# Approximate values from a learned model for materials that may not exist (not first-principles results)

Calculations on WSiO4 [P31c, #159] with ML-HSE06, on the structure from r2SCAN+U yield a high-frequency dielectric constant ε∞ of 4.2. With ML-DFT (r2SCAN), we obtain for a (311) slab of Sr5Zn2O7 [C2/m, #12] a VBM depth below vacuum of 3.6 eV. Calculations on dilute-limit Ru incorporation in Sc [Im-3m, #229] with ML-DFT (r2SCAN) yield a solution energy E_sol (elemental solute reference) of -0.7 eV. With ML-r2SCAN+rVV10 with HSE06 band edges, we obtain for a HoTl(110) (Pm-3m) contact to Sb2S3(010) (P21/c) (remark: this method failed a lab check; 4f levels left out) an electron Schottky barrier of 1.0 eV. With ML-DFT (r2SCAN), we obtain for MnNb2Cr5FeCo9 [R-3m, #166] a bulk modulus B0 of 192 GPa. Calculations on a Mo-on-As substitution in (NO2)AsF6 [C2/m, #12] with an ML model of the study of a defect (r2SCAN+rVV10, against HSE06's band edges) (remark: further charges may be stable) yield a defect formation energy (DFE) with EF at the center of the band gap, under defect-favoring growth conditions of 1.0 eV. Calculations on K2BiInCl6 [R3, #146] with ML-r2SCAN+rVV10 yield an effective mass of holes of 0.6 m₀. Calculations on Ru(0001) on NbB(010) (CrB structure) with ML-r2SCAN+rVV10 (remark: this method failed a lab check) yield an ideal work of separation (W_sep) of 5.1 J/m^2. Calculations on the interface between SbIr and a-HfO2 with ML-DFT (r2SCAN) (remark: a learned potential made the glass) yield a W_sep (unrelaxed) of 0.2 J/m^2. Calculations on Sr2AgBi2Au [R3, #146] with ML-DFT (r2SCAN) yield an estimated bandgap energy of 0.0 eV. With ML-DFT (r2SCAN), we obtain for Al0.54Sr0.41Si0.05Ox glass (remark: a learned potential made the glass) an estimated gap with tail states of 3.8 eV. Calculations on a (100) slab of Sr4Hf6O19 [I23, #197] with ML-DFT (r2SCAN) yield an E_surf of 0.9 J/m^2. Calculations on Tc2GaAlSi2 [P4mm, #99] (at 300 K) with ML-DFT (r2SCAN) yield a κ_lat without phonon-isotope scattering of 14 W/(m K). With ML-DFT (r2SCAN), we obtain for ScHfPdCu [F-43m, #216] a bulk modulus B0 of 130 GPa. Calculations on Li4Cd7Ga6Pd3 [P-3m1, #164] with ML-DFT (r2SCAN) yield a room-temperature resistivity of 14 uOhm cm. Calculations on Ti8Mn [I4/mmm, #139] with ML-DFT (r2SCAN) yield a modulus of elasticity in shear of 35 GPa. Calculations on a (001) slab of Ni5Ru10Zn3 [P4/mmm, #123] with ML-DFT (r2SCAN) yield a COOH adsorption energy (r2SCAN) of -1.1 eV. With ML-DFT (r2SCAN), we obtain for In3Ga5Si9Ge4Ir15 [P4] a heat of formation of -0.5 eV atom⁻¹. Calculations on Fr2Be9CdGe2As10 [P-1, #2] with ML-r2SCANh yield a static dielectric constant ε0 of 13. Calculations on O and Ti on each other's sites in ThTi7O16 [P1] (charge: 0) with ML-DFT (r2SCAN) yield a formation energy of a pair of neighbouring anti-site defects of 7.8 eV. Calculations on the interface between crystalline MoTa and a-HfSiO4 with ML-DFT (r2SCAN) (remark: a learned potential made the glass; this method failed a lab check) yield an eWF of 4.2 eV. With ML-r2SCAN+rVV10 with HSE06 band edges, we obtain for a CoAl(110) coating on zircon-type ScPO4(100) an electron Schottky barrier of 2.1 eV. Calculations on SrAg2GeS4 [P3221, #154] with ML-HSE06+D3 yield an estimated bandgap energy of 2.1 eV. With ML-r2SCAN+rVV10, we obtain for CuBS2(101) (I-42d) with a Co(110) (Fm-3m) overlayer, fit 2 (remark: this method failed a lab check) a separation work of 2.2 J/m^2. With ML-RPBE, we obtain for a (11-2) slab of Zr5NbC4 [C2/m, #12] a ΔE_H (RPBE) of -1.0 eV. Calculations on Ga(010) on Nb2O5(100) (B-type pentoxide structure) with ML-r2SCAN+rVV10 with HSE06 band edges yield an electron Schottky barrier of 0.3 eV. Calculations on F on O's site in Ba5C11O17 [Cmcm] with an ML model of the study of a defect (r2SCAN, against HSE06's band edges) (remark: further charges may be stable) yield a defect formation energy (DFE) with EF at the center of the band gap, under defect-favoring growth conditions of 2.2 eV. Calculations on CaLaCo4B4 [P1] with ML-DFT (r2SCAN) yield an estimated bandgap energy of 0.0 eV. Calculations on the (31-1) surface of Sr5Al4 [C2/m] with ML-DFT (r2SCAN) yield a vacuum work function of 2.8 eV. With ML-r2SCAN with HSE06's shift, we obtain for tellurium zirconium oxide glass (Zr/(Te+Zr) = 0.48) (remark: a learned potential made the glass; this method failed a lab check) an estimated optical gap E_opt from Tauc extrapolation of 3.9 eV. With ML-DFT (r2SCAN), we obtain for BiGeO2(BO3) [P21/c, #14] (remark: without LO-TO splitting) a highest optical phonon frequency at Γ of 1293 cm-1. With ML-hybrid DFT (HSE06), we obtain for BaSr2(PO4)2 [R-3m, #166] a high-frequency dielectric constant ε∞ of 2.9.